Machine-learning estimates for known or invented materials (not simulated directly).

| Compound | Symmetry | Case | Theory | Remark | Formation energy with Fermi level in mid gap [eV] |
|---|---|---|---|---|---|
| yttrium indium sulfide (YIn3S6) | #11 | In(S) center, under the most favorable growth conditions for the defect | ML-r2SCAN with HSE06 band edges | further charges may be stable | 1.01 |
| zinc selenide | #186 | Cu(Zn) center, under the most favorable growth conditions for the defect | ML-r2SCAN with HSE06 band edges | further charges may be stable | 0.13 |